Surrogate-model predictions:

At the ML-r²SCAN level, a dilute La solute in Cu (P63/mmc) shows a solution energy E_sol (elemental solute reference) of 2.0 eV.

At the ML-r²SCAN+rVV10 level, YBSiOx glass (Y:B:Si = 37:35:28) (remark: a learned potential made the glass) shows a Young's modulus (Y) of 81 GPa.

At the ML-r²SCAN+U level, monoclinic La₂BeZnCu₅O₁₀ (Cm, #8) shows a valence-band hole effective mass of 1.6 m_e.

According to ML-r²SCAN+rVV10, cubic B₁₂Sb₂As₉P(110) (P4̄3m, #215) has a surface formation energy of 1.8 J m-2.